Estimated by a model fitted to DFT

We ran ML-predicted r2SCAN+rVV10 on Fm-3m HfN(100) with a Fm-3m Yb(111) overlayer and found that its work of separation is 1.64 J/m^2.
When P63/mcm Sc5Ge3(10-10) on Pnma GdScO3(001) is calculated with ML-predicted r2SCAN+rVV10 (remark: this method failed a lab check: work of separation), the work of separation is 2.45 J/m^2.
We ran ML-predicted r2SCAN+rVV10 on Fd-3m ZrMo2(110) with an I4/mmm Pa(110) overlayer and found that its work of separation is 4.21 J/m^2.
When Pb(001) on a rock salt-structured MgO(001) substrate is calculated with ML-predicted r2SCAN+rVV10 (remark: this method failed a lab check: a work of adhesion's change between two substrates), the work of separation is 0.38 J/m^2.